Values estimated by a neural network.

With ML-PBEsol+U, we obtain for VMgO₃ (Cmcm) (remark: without LO-TO splitting) a highest optical phonon frequency at Γ of 996 cm^-1.
Calculations on KHgN₂H₃ (Pnma) with ML-r2SCAN (remark: without LO-TO splitting) yield a highest optical phonon frequency at Γ of 3347 cm^-1.
Calculations on P₁₂H₁₂Br₂CdN₂O₂ (P1̄) with ML-r²SCAN+rVV10 (remark: without LO-TO splitting) yield a highest optical phonon frequency at Γ of 2976 cm^-1.
With ML-r2SCAN, we obtain for SnPtS (P2₁3) (remark: without LO-TO splitting) a highest optical phonon frequency at Γ of 307 cm^-1.